barium terbium oxide (BaTb2O4) in Pnma, no. 62 by ML-r2SCAN+U, with HSE06's ε∞ => static relative permittivity 19
TmMg7Sb15 in C2/m by ML-r2SCAN+rVV10 => ΔEf -0.2 eV/atom
amorphous Si–B–C (24 at.% Si, 17 at.% B and 59 at.% C, 2.917 g/cc) by ML-r2SCAN+rVV10 (remark: a learned potential made the glass) => Young's modulus (Y) 351 GPa
RaBaSiO4 (101) surface in Pnma, no. 62 by ML-r2SCAN+U => VBM depth below vacuum 4.5 eV
NaBr(110) covered by rhombohedral LaAlO3(11-20) by ML-r2SCAN+rVV10 with HSE06 band edges => hole barrier from LaAlO3 into NaBr 0.1 eV
PtCoO2 on ZnO(000-1) by ML-r2SCAN with HSE06 band edges (remark: this method failed a lab check) => electron barrier height 1.9 eV
Zr3Cu on amorphous HfSiO4 by ML-r2SCAN meta-GGA (remark: a learned potential made the glass; this method failed a lab check) => Φm,eff 3.9 eV
Ge5Al4 in I4/mmm by ML-r2SCAN meta-GGA => K0 70 GPa